Au3Sn2Ge (space group Cm, #8) by ML-r2SCAN meta-GGA → universal anisotropic index 2.57
ZrCoGe (space group P-6c2) by ML-r2SCAN meta-GGA → universal anisotropic index 0.32
SnHf3N (space group Cmcm, #63) by ML-r2SCAN meta-GGA → universal anisotropic index 0.98
Y2Pd (space group I4/mcm, #140) by ML-r2SCAN meta-GGA → universal anisotropic index 1.03
K3AuSe2 (space group P1) by ML-r2SCAN meta-GGA → universal anisotropic index 0.99
InY2LaS6 (space group R3, #146) by ML-r2SCAN+rVV10 → universal anisotropic index 0.254
ZnKF6 (space group P-31c, #163) by ML-r2SCAN meta-GGA → universal anisotropic index 1.30
GaCaLi (space group Pnma, #62) by ML-r2SCAN meta-GGA → universal anisotropic index 1.28
Ir5FeMg2Ge2 (space group C2/m, #12) by ML-r2SCAN meta-GGA → universal anisotropic index 0.47
Pd2NiCuAl3Ba3 (space group P-3, #147) by ML-r2SCAN meta-GGA → universal anisotropic index 1.71
Bi5SnSc5 (space group C2/m, #12) by ML-r2SCAN+rVV10 → universal anisotropic index 1.07
PtVGe (space group Pm-3m, #221) by ML-r2SCAN meta-GGA → universal anisotropic index 1.11
Ni5CoGa9ScMg (space group P-3m1, #164) by ML-r2SCAN meta-GGA → universal anisotropic index 0.54
NiNa2Se2 (space group Immm, #71) by ML-r2SCAN+U → universal anisotropic index 2.43
Ga2Ag2Ca (space group I4/mmm, #139) by ML-r2SCAN meta-GGA → universal anisotropic index 1.12
WSnO3 (space group Cmcm, #63) by ML-r2SCAN+rVV10 → universal anisotropic index 4.8
Pd3YBa4O12 (space group C2/m, #12) by ML-r2SCAN meta-GGA → universal anisotropic index 0.48
Ni2V2O5 (space group P213, #198) by ML-r2SCAN+U → universal anisotropic index 0.093
In3Sr2CoZrHf2 (space group Amm2, #38) by ML-r2SCAN meta-GGA → universal anisotropic index 0.77
AuRh2La3 (space group Cmmm, #65) by ML-r2SCAN meta-GGA → universal anisotropic index 0.94
Al2Ir3Ta (space group P4/mmm, #123) by ML-r2SCAN meta-GGA → universal anisotropic index 0.091
ordered SrTe0.5Se0.5 (space group P4mm, #99) by ML-r2SCAN+rVV10 → universal anisotropic index 0.80
RhNi2Ca2Ge2 (space group Pmma, #51) by ML-r2SCAN meta-GGA → universal anisotropic index 0.74
W4Pb3Pd5Ta2Li10 (space group I4/mmm, #139) by ML-r2SCAN meta-GGA → universal anisotropic index 0.92